Estimates for ideal, clean interfaces

We ran ML-predicted r2SCAN+rVV10 on P63/mmc Nb4AlC3(0001) on Fm-3m Pt(111) and found that its ideal work of separation (W_sep) is 5.75 J/m².
When trigonal Mg3Sb2 (10-11) covered by cubic Li (100) is calculated with ML-predicted r2SCAN+rVV10 (remark: this method failed a lab check: work of separation), the ideal work of separation (W_sep) is 1.05 J/m².
We ran ML-predicted r2SCAN+rVV10 on a film of Ni (001) on Sc-terminated ScB2 (11−21) (aluminium diboride structure) (remark: this method has passed no lab check, and failed one on pairs that react) and found that its separation work is 3.9 J/m².
When tetragonal LaSF (101) covered by cubic Al (110) is calculated with ML-predicted r2SCAN+rVV10 (remark: this method failed a lab check: work of separation), the ideal work of separation (W_sep) is 0.83 J/m².
When trigonal SrMg2Bi2 (0001) covered by orthorhombic SrZrO3 (010) is calculated with ML-predicted r2SCAN+rVV10, the ideal work of separation (W_sep) is 1.21 J/m².
We ran ML-predicted r2SCAN+rVV10 on cubic Au (111) covered by hexagonal NbSi2 (0001) and found that its ideal work of separation (W_sep) is 2.69 J/m².
We ran ML-predicted r2SCAN+rVV10 on tetragonal Sr2ZnN2 (001) covered by tetragonal Na2HgO2 (001) and found that its ideal work of separation (W_sep) is 0.63 J/m².
When P-3m1 Ta2C(0001) on P6222 TaGe2(10-11) is calculated with ML-predicted r2SCAN+rVV10, the ideal work of separation (W_sep) is 4.23 J/m².
We ran ML-predicted r2SCAN+rVV10 on tetragonal V8N (100) covered by hexagonal Ti5Si3 (10-10) and found that its ideal work of separation (W_sep) is 5.37 J/m².
When tetragonal HfH2 (101) covered by orthorhombic Pd7Se4 (100) is calculated with ML-predicted r2SCAN+rVV10, the ideal work of separation (W_sep) is 2.55 J/m².
We ran ML-predicted r2SCAN+rVV10 on hexagonal NbN (10-12) covered by monoclinic TiO (201) and found that its ideal work of separation (W_sep) is 3.25 J/m².
When tetragonal InGaSb2 (100) [zincblende (110)] covered by cubic Pt (100) is calculated with ML-predicted r2SCAN+rVV10 (remark: this method failed a lab check: work of separation), the ideal work of separation (W_sep) is 3.26 J/m².
We ran ML-predicted r2SCAN+rVV10 on orthorhombic BaPd (010) covered by hexagonal WC (10-10) and found that its ideal work of separation (W_sep) is 1.97 J/m².
When P6/mmm YB2(11-20) on Pm-3m SrTl(110) is calculated with ML-predicted r2SCAN+rVV10, the ideal work of separation (W_sep) is 2.06 J/m².
When P4/mbm Ta3B2(110) on P213 PtAl(100) is calculated with ML-predicted r2SCAN+rVV10, the ideal work of separation (W_sep) is 3.82 J/m².
When P21/m ZrTe3(001) on I4/mmm Ba2PbO4(001) is calculated with ML-predicted r2SCAN+rVV10 (remark: this method failed a lab check: work of separation), the ideal work of separation (W_sep) is 0.36 J/m².
When orthorhombic Sc2S3 (001) covered by orthorhombic Ir2Si (010) is calculated with ML-predicted r2SCAN+rVV10 (remark: this method failed a lab check: work of separation), the ideal work of separation (W_sep) is 1.34 J/m².
When tetragonal CoGa3 (100) covered by monoclinic TiO (20-1) is calculated with ML-predicted r2SCAN+rVV10, the ideal work of separation (W_sep) is 2.31 J/m².
When P4/mmm NbRu(101) on P63/mmc AlTi4N3(0001) is calculated with ML-predicted r2SCAN+rVV10, the ideal work of separation (W_sep) is 4.91 J/m².
We ran ML-predicted r2SCAN+rVV10 on rhombohedral TeO3 (01-12) covered by orthorhombic NiGe (001) (remark: this method failed a lab check: work of separation) and found that its ideal work of separation (W_sep) is 2.79 J/m².
When orthorhombic BaTiO3 (100) covered by orthorhombic CrB4 (101) is calculated with ML-predicted r2SCAN+rVV10 (remark: this method failed a lab check: work of separation), the ideal work of separation (W_sep) is 1.83 J/m².
When Fm-3m Co2MnGa(100) on Pm-3m Ti3AlN(100) is calculated with ML-predicted r2SCAN+rVV10, the ideal work of separation (W_sep) is 5.27 J/m².
We ran ML-predicted r2SCAN+rVV10 on tetragonal HgCdTe2 (100) [zincblende (110)] covered by tetragonal Ga2AsP (100) [zincblende (110)] and found that its ideal work of separation (W_sep) is 0.62 J/m².
When rhombohedral RbSmO2 (10-14) covered by tetragonal TaNi2 (110) is calculated with ML-predicted r2SCAN+rVV10 (remark: this method failed a lab check: work of separation), the ideal work of separation (W_sep) is 1.32 J/m².